* triclinic Be4Ga5Cu12Hg6Sb5Pd8 in P1, No. 1: ML-DFT-r2SCAN ε2^inter(3 eV) 12.1